Properties predicted by machine learning for known or invented materials.

We ran ML-r2SCAN+rVV10 with HSE06 band edges on Cm ScAl3N4(010) [wurtzite (11-20)] on I41/amd SrCu2O2(100) and found that its valence band offset E_v(ScAl3N4) − E_v(SrCu2O2) is -0.4 eV.
We ran ML-r2SCAN+rVV10 with HSE06 band edges on P4/nmm PrOI(001) on Fm-3m SrO(100), fit 2 (remark: 4f levels left out) and found that its valence band offset E_v(PrOI) − E_v(SrO) is -2.0 eV.
We ran ML-r2SCAN+rVV10 with HSE06 band edges on P63mc GaN(10-10) on F-43m SiZr(111)A, fit 3 and found that its valence band offset E_v(GaN) − E_v(SiZr) is -1.7 eV.
We ran ML-r2SCAN+rVV10 with HSE06 band edges on antifluorite Na2Te(110) deposited on orthorhombic ScAlN2(110) [wurtzite (10-10)] and found that its valence band offset E_v(Na2Te) − E_v(ScAlN2) is 0.3 eV.
We ran ML-r2SCAN+rVV10 with HSE06 band edges on tetragonal ScPO4(110) deposited on cubic Si(111), coincidence cell 3 and found that its valence band offset E_v(ScPO4) − E_v(Si) is -4.7 eV.
When orthorhombic InBr(010) deposited on cubic LaAlO3(110) is calculated with ML-r2SCAN+rVV10 with HSE06 band edges, the valence band offset E_v(InBr) − E_v(LaAlO3) is 2.9 eV.
When orthorhombic NaAlF4(010) deposited on cubic CsBr(110) is calculated with ML-r2SCAN+rVV10 with HSE06 band edges, the valence band offset E_v(NaAlF4) − E_v(CsBr) is -3.8 eV.
We ran ML-r2SCAN+rVV10 with HSE06 band edges on tetragonal Cu2ZnGeSe4(001) deposited on orthorhombic SrCaSi(100) and found that its valence band offset E_v(Cu2ZnGeSe4) − E_v(SrCaSi) is -0.5 eV.
We ran ML-r2SCAN+rVV10 with HSE06 band edges on P63mc BeO(0001)B on P63/m PrBr3(10-10) (remark: 4f levels left out) and found that its valence band offset E_v(BeO) − E_v(PrBr3) is -0.6 eV.
When hexagonal WSe2(0001) deposited on wurtz-stannite Cu2CdSiS4(110), coincidence cell 2 is calculated with ML-r2SCAN+rVV10 with HSE06 band edges, the valence band offset E_v(WSe2) − E_v(Cu2CdSiS4) is 0.3 eV.
When P213 OsSi(100) on Fm-3m PrN(100) is calculated with ML-r2SCAN+rVV10 with HSE06 band edges (remark: 4f levels left out), the valence band offset E_v(OsSi) − E_v(PrN) is 0.6 eV.
When R-3m CdCN2(11-20) on P4/nmm WO3(001) is calculated with ML-r2SCAN+rVV10 with HSE06 band edges, the valence band offset E_v(CdCN2) − E_v(WO3) is 1.7 eV.
When hexagonal LaSeF(0001) deposited on cubic BaSnO3(110) is calculated with ML-r2SCAN+rVV10 with HSE06 band edges, the valence band offset E_v(LaSeF) − E_v(BaSnO3) is 2.0 eV.
We ran ML-r2SCAN+rVV10 with HSE06 band edges on benitoite-type BaTiSi3O9(11-20) deposited on trigonal Te(10-10) and found that its valence band offset E_v(BaTiSi3O9) − E_v(Te) is -3.9 eV.
When P21/c La2SiO5(10-1) on C2/c BiVO4(010) is calculated with ML-r2SCAN+rVV10 with HSE06 band edges, the valence band offset E_v(La2SiO5) − E_v(BiVO4) is -0.1 eV.
We ran ML-r2SCAN+rVV10 with HSE06 band edges on tetragonal AgGaSe2(110) deposited on cubic Ge(110), coincidence cell 2 and found that its valence band offset E_v(AgGaSe2) − E_v(Ge) is -1.2 eV.
When fluorite CaF2(110) deposited on cubic Na2Se(111) is calculated with ML-r2SCAN+rVV10 with HSE06 band edges, the valence band offset E_v(CaF2) − E_v(Na2Se) is -4.5 eV.
When monoclinic Zn2V2O7(021) deposited on orthorhombic SiS2(010) is calculated with ML-r2SCAN+rVV10 with HSE06 band edges, the valence band offset E_v(Zn2V2O7) − E_v(SiS2) is -1.7 eV.
We ran ML-r2SCAN+rVV10 with HSE06 band edges on orthorhombic CsCuO(010) deposited on tetragonal Ga2Te5(101) and found that its valence band offset E_v(CsCuO) − E_v(Ga2Te5) is 0.8 eV.
We ran ML-r2SCAN+rVV10 with HSE06 band edges on tetragonal LaOF(101) deposited on cubic Ge(111), coincidence cell 3 and found that its valence band offset E_v(LaOF) − E_v(Ge) is -3.4 eV.
We ran ML-r2SCAN+rVV10 with HSE06 band edges on P-3m1 SrMg2Bi2(0001) on P-3m1 Ba5Ta4O15(0001) and found that its valence band offset E_v(SrMg2Bi2) − E_v(Ba5Ta4O15) is 4.5 eV.
We ran ML-r2SCAN+rVV10 with HSE06 band edges on F-43m InSb(110) on Ia-3 Lu2O3(110) and found that its valence band offset E_v(InSb) − E_v(Lu2O3) is 2.5 eV.
When orthorhombic KAs(010) deposited on hexagonal WS2(0001) is calculated with ML-r2SCAN+rVV10 with HSE06 band edges, the valence band offset E_v(KAs) − E_v(WS2) is 1.1 eV.
When cubic ZnS(110) deposited on hexagonal MoTe2(0001) is calculated with ML-r2SCAN+rVV10 with HSE06 band edges, the valence band offset E_v(ZnS) − E_v(MoTe2) is -1.6 eV.